Machine-learning estimates, not calculations

When a Pd (001) coating on La$_{2}$SiO$_{5}$ (100) (X1 oxyorthosilicate structure) is calculated with ML-estimated r²SCAN+rVV10 (remark: this method failed a lab check: a work of adhesion's change between two substrates), the reversible work per unit area to separate the interface into two free surfaces is 1.1 J/m2.

When the TiRu (110)/AcH$_{2}$ (110) interface is calculated with ML-estimated r²SCAN+rVV10, the work per unit area to separate the interface into two free surfaces is 2.3 J/m2.

When the V$_{3}$B$_{2}$ (110)/WN (10-10) interface is calculated with ML-estimated r²SCAN+rVV10, the work per unit area to separate the interface into two free surfaces is 4.5 J/m2.

We ran ML-estimated r²SCAN+rVV10 on the Mo$_{2}$C (010)/MgAu (111) interface and found that its work per unit area to separate the interface into two free surfaces is 2.8 J/m2.

When the LaPd$_{3}$ (110)/hexagonal ZnS (10-10) interface is calculated with ML-estimated r²SCAN+rVV10 (remark: this method failed a lab check: work of separation), the work per unit area to separate the interface into two free surfaces is 1.5 J/m2.

We ran ML-estimated r²SCAN+rVV10 on Ag(111) on Si3N4(0001) (β-silicon nitride structure) (remark: this method failed its lab check) and found that its reversible work per unit area to separate the interface into two free surfaces is 1 J/m2.

When the TbZn (110)/ZrPtGe (001) interface is calculated with ML-estimated r²SCAN+rVV10, the work per unit area to separate the interface into two free surfaces is 3.1 J/m2.

When the NdCd (111)/TiIr$_{3}$ (111) interface is calculated with ML-estimated r²SCAN+rVV10, the work per unit area to separate the interface into two free surfaces is 3.7 J/m2.

When the FePt (001)/NbGe$_{2}$ (10-11) interface is calculated with ML-estimated r²SCAN+rVV10, the work per unit area to separate the interface into two free surfaces is 3.9 J/m2.

When C2/m Ni3Sn4(20-1) on P63/mmc Tm(0001) is calculated with ML-estimated r²SCAN+rVV10, the work per unit area to separate the interface into two free surfaces is 3.1 J/m2.

We ran ML-estimated r²SCAN+rVV10 on the Ni$_{2}$In$_{3}$ (01-11)/Sc$_{3}$InN (100) interface and found that its work per unit area to separate the interface into two free surfaces is 2.7 J/m2.

We ran ML-estimated r²SCAN+rVV10 on a Ni (111) coating on MgB$_{2}$ (10−11) (aluminium diboride structure) (remark: this method has passed no lab check, and failed one on pairs that react) and found that its reversible work per unit area to separate the interface into two free surfaces is 4.1 J/m2.

When Fd-3m HfW2(110) on Pm-3m SrMg(100) is calculated with ML-estimated r²SCAN+rVV10, the work per unit area to separate the interface into two free surfaces is 2.8 J/m2.

We ran ML-estimated r²SCAN+rVV10 on P63/mmc Zr2InN(0001) on Fm-3m HfN(100) and found that its work per unit area to separate the interface into two free surfaces is 2.3 J/m2.

We ran ML-estimated r²SCAN+rVV10 on the 4H SiC (10-10)/K$_{2}$S (111) interface and found that its work per unit area to separate the interface into two free surfaces is 0.7 J/m2.

We ran ML-estimated r²SCAN+rVV10 on the Mo$_{3}$B$_{2}$ (100)/Nb$_{3}$B$_{2}$ (100) interface and found that its work per unit area to separate the interface into two free surfaces is 7.9 J/m2.

When Fm-3m NbN(100) on Fm-3m Co(100) is calculated with ML-estimated r²SCAN+rVV10, the work per unit area to separate the interface into two free surfaces is 2.5 J/m2.

When the cubic CdS (110)/InSe (0001) [P6$_{3}$/mmc] interface is calculated with ML-estimated r²SCAN+rVV10, the work per unit area to separate the interface into two free surfaces is 0.2 J/m2.

When Pnma Ni3B(011) on P-62m TaN(10-11) is calculated with ML-estimated r²SCAN+rVV10, the work per unit area to separate the interface into two free surfaces is 3.7 J/m2.

When the V$_{2}$MoO$_{8}$ (010)/Cu$_{3}$TaSe$_{4}$ (110) interface is calculated with ML-estimated r²SCAN+rVV10, the work per unit area to separate the interface into two free surfaces is 0.6 J/m2.

When the VB$_{2}$ (10-11)/Fe (110) interface is calculated with ML-estimated r²SCAN+rVV10, the work per unit area to separate the interface into two free surfaces is 4.7 J/m2.

When Bi(0001) on Ti-ended Ti2SC(0001) (211 MAX structure) is calculated with ML-estimated r²SCAN+rVV10 (remark: this method has passed no lab check, and failed one on pairs that react), the reversible work per unit area to separate the interface into two free surfaces is 1.9 J/m2.

We ran ML-estimated r²SCAN+rVV10 on the rhombohedral MoS$_{2}$ (0001)/InSb (100) interface and found that its work per unit area to separate the interface into two free surfaces is 0.3 J/m2.

We ran ML-estimated r²SCAN+rVV10 on P4/nmm TmOI(001) on P63/mmc WS2(0001) and found that its work per unit area to separate the interface into two free surfaces is 0.3 J/m2.

We ran ML-estimated r²SCAN+rVV10 on the AgGaSe$_{2}$ (101)/SnSe$_{2}$ (0001) interface and found that its work per unit area to separate the interface into two free surfaces is 0.3 J/m2.

When an Al (111) coating on Mo-terminated Mo$_{2}$B (001) (CuAl2 structure) is calculated with ML-estimated r²SCAN+rVV10 (remark: this method has passed no lab check, and failed one on pairs that react), the reversible work per unit area to separate the interface into two free surfaces is 4.2 J/m2.

We ran ML-estimated r²SCAN+rVV10 on Fm-3m ScB12(111) on P63/mmc Ta2GaC(0001) and found that its work per unit area to separate the interface into two free surfaces is 7.9 J/m2.

We ran ML-estimated r²SCAN+rVV10 on the TiB$_{2}$ (10-12)/Al (100) interface and found that its work per unit area to separate the interface into two free surfaces is 3.1 J/m2.

When the Mo$_{2}$B (001)/La$_{3}$TaO$_{7}$ (001) interface is calculated with ML-estimated r²SCAN+rVV10 (remark: this method failed a lab check: work of separation), the work per unit area to separate the interface into two free surfaces is 1.7 J/m2.

When Im-3m W(100) on F-43m BAs(110) is calculated with ML-estimated r²SCAN+rVV10 (remark: this method failed a lab check: work of separation), the work per unit area to separate the interface into two free surfaces is 3.9 J/m2.

We ran ML-estimated r²SCAN+rVV10 on I4/mmm ZrAl3(001) on C2/m CoGe(001) and found that its work per unit area to separate the interface into two free surfaces is 4 J/m2.

When the PbO (100)/LaFeO$_{3}$ (110) interface is calculated with ML-estimated r²SCAN+rVV10, the work per unit area to separate the interface into two free surfaces is 0.6 J/m2.